Predictions of a model fitted to DFT for real and hypothetical materials.

Q: What does ML-r2SCAN+rVV10 give for glassy silicon-selenium-sulfur (37 at.% Si, 28 at.% Se and 35 at.% S) (remark: a learned potential made the glass)?
A: The Young's modulus is 14.9 GPa.

Q: What does ML-r2SCAN+rVV10 give for amorphous Pt oxynitride with 64% N (remark: a learned potential made the glass)?
A: The Young's modulus is 95 GPa.

Task: estimate the ML-r2SCAN+rVV10 result for glassy niobium-arsenic-antimony-selenium (78 at.% Nb, 3 at.% As, 15 at.% Sb and 4 at.% Se) (remark: a learned potential made the glass).
Answer: Young's modulus 121 GPa

Q: What does ML-r2SCAN+rVV10 give for glassy SiB9.333N6.333 (2.116 g/cm3) (remark: a learned potential made the glass)?
A: The Young's modulus is 173 GPa.